Estimated by a model fitted to DFT

Formula	Functional	Remark	Work of separation [J/m²]
fcc Au (111)/hexagonal Nb5N6 (0001)	estimated r2SCAN+rVV10	-	2.43
tetragonal AgTcO4 (112)/rhombohedral RbDyO2 (10-14)	estimated r2SCAN+rVV10	-	0.9
RuAl (110)/OsB2 (210)	estimated r2SCAN+rVV10	this method has passed no lab check, and failed one on pairs that react	3.79
rhombohedral BaSnF6 (11-20)/cubic Na2Se (111)	estimated r2SCAN+rVV10	-	0.41
I4/mmm Mn2Au(001) on P-3m1 Co2AlSi2(0001)	estimated r2SCAN+rVV10	-	3.5
orthorhombic CuTe (001)/fcc Pd (100)	estimated r2SCAN+rVV10	-	1.89
I4/mmm TiAl3(001) on Fm-3m Ag(111)	estimated r2SCAN+rVV10	-	2.48
tetragonal TiSb2 (112)/cubic LaPt2 (111)	estimated r2SCAN+rVV10	-	2.71
tetragonal Nb5Se4 (110)/hexagonal Pt2Ge (10-10)	estimated r2SCAN+rVV10	-	1.77
cubic CoAl (110)/tetragonal V8N (110)	estimated r2SCAN+rVV10	-	4.09
I4/mcm Mo5Si3(110) on Pm-3n Mo3Ge(100)	estimated r2SCAN+rVV10	-	4.04
hexagonal Re (10-11)/hexagonal Y5Ge3 (10-10)	estimated r2SCAN+rVV10	-	3.93
orthorhombic CrB (111)/CsCl-type HoHg (100)	estimated r2SCAN+rVV10	-	3.38
hexagonal Ti2InN (0001)/fcc Ag (111)	estimated r2SCAN+rVV10	-	3.36
Pnma CaTiO3(100) on F-43m NbRuSb(110)	estimated r2SCAN+rVV10	-	1.55
fcc Co (111)/tetragonal Nb4O5 (201)	estimated r2SCAN+rVV10	-	2.76